# Machine-learning estimates for known or invented materials

Compound & Symmetry & Theory & Result \\
\hline
Al2Se2S & C2/m, no. 12 & ML-r2SCAN and r2SCAN+rVV10 & ε_inf 5.22 \\
LaTh3Mg3As2N5 & P-1, no. 2 & ML-DFT-HSE06 & ε_inf 8.0 \\
AuGeNbO5 & R-3m & ML-DFT-r2SCAN & ε_inf 5.39 \\
MgGa2SiP4 & Pmn21, no. 31 & ML-DFT-r2SCAN & ε_∞ (r2SCAN) 8.5 \\